Surrogate-model predictions

compound, theory, remark, work of separation [J/m2]
SrAg5(0001) on Hf(0001), ML-r²SCAN+rVV10, -, 3.1
MoSi2(101) on PbBr2(101), ML-r²SCAN+rVV10, this method failed a lab check: work of separation, 0.7
Pm-3m HoRh(100) on R-3m CdCN2(01-12), ML-r²SCAN+rVV10, this method failed a lab check: work of separation, 1.9
Pm-3m ThRh3(110) on Pca21 ZrO2(110), ML-r²SCAN+rVV10, this method failed a lab check: work of separation, 2
Fm-3m SnTe(100) on Pnma ThSe2(001), ML-r²SCAN+rVV10, -, 0.7
LiPb(11-20) on BaZrO3(110), ML-r²SCAN+rVV10, this method failed a lab check: work of separation, 1
NbB2(10-11) on ZrSi(111), ML-r²SCAN+rVV10, -, 2.9
Li(110) deposited on ZrO2(100) (polar orthorhombic hafnia type), ML-r²SCAN+rVV10, this method failed a lab check: a work of adhesion's change between two substrates, 1.6
Pm-3m Pd3Sn(111) on Cmcm Pd3Te2(021), ML-r²SCAN+rVV10, -, 2.1
ScNiSb(110) on BaHCl(001), ML-r²SCAN+rVV10, -, 0.5
Ga2Te5(100) on GaAs(111)A, ML-r²SCAN+rVV10, -, 0.7
YAg(110) on Ba2OTe(001), ML-r²SCAN+rVV10, this method failed a lab check: work of separation, 0.7
PdCu3(111) on Sb2Te(0001), ML-r²SCAN+rVV10, -, 1.5
TiSe(10-10) on V5Si3(100), ML-r²SCAN+rVV10, -, 2.7
ZrSi2(010) on Cu(111), ML-r²SCAN+rVV10, -, 3.2
P-62m SrAs(10-10) on Fm-3m GeTe(100), ML-r²SCAN+rVV10, -, 1.1
FeAl3Si2(001) on NbFeSb(100), ML-r²SCAN+rVV10, this method failed a lab check: work of separation, 3.4
ScB2(0001) on MgPdF6(01-12), ML-r²SCAN+rVV10, this method failed a lab check: work of separation, 8.6
Ti2O(10-10) on Hf2Si(211), ML-r²SCAN+rVV10, -, 4.3
Pm-3m HoHg(111) on Fd-3m LuRh2(111), ML-r²SCAN+rVV10, -, 3.9
CsS(010) on MoSe2(0001), ML-r²SCAN+rVV10, -, 0.2
Ni3S2(10-11) on VB(010), ML-r²SCAN+rVV10, -, 3.5
Sn(100) deposited on baryte-type BaSO4(100), ML-r²SCAN+rVV10, this method failed a lab check: a work of adhesion's change between two substrates, 0.4
Nb3Ge(100) on Hf3AlN(021), ML-r²SCAN+rVV10, -, 3.8
MoC(11-20) on YCuS2(100), ML-r²SCAN+rVV10, this method failed a lab check: work of separation, 1.6
CrB4(001) on PtTe(0001), ML-r²SCAN+rVV10, -, 1.5
P63/mmc Er(10-10) on Pm-3m LaMg(110), ML-r²SCAN+rVV10, -, 1.8
Y2C(10-14) on NaF(100), ML-r²SCAN+rVV10, this method failed a lab check: work of separation, 0.5
FeGa3(001) on AuBr(001), ML-r²SCAN+rVV10, -, 0.5
Rh(001) deposited on anti-anatase-type Mo2N(001), ML-r²SCAN+rVV10, "this method has passed no lab check, and failed one on pairs that react", 4.3
Pb(111) deposited on MnP-type NiSi(011), ML-r²SCAN+rVV10, "this method has passed no lab check, and failed one on pairs that react", 1.5
Hf(10-11) on PtGe(011), ML-r²SCAN+rVV10, -, 3.7